Estimates from a network trained on simulations for possibly hypothetical materials (not first-principles results)

ML-r2SCAN+rVV10 with HSE06 band edges run on CaSe3 (P-42_1m), Vac_Se, defect formation energy minimized over growth conditions (remark: further charges may be stable) finished: formation energy with Fermi level in mid gap = 0.80 eV